Estimates, from a fitted model

ML-estimated lattice part of the thermal conductivity [W/(m K)]:
TiCu1.94Rb0.06Te3 | 1.23
Im-3 Eu0.752Sr0.188Fe4Sb12.08 | 1.53
Pb0.39Sn0.61S | 0.69
KPrEuB2S6 | 0.96
GaSPt3 | 2.64
Zn1.82Cd1.18P2 | 1.45
MnSb6Pd | 1.49
CdCu2SnO4 | 5.9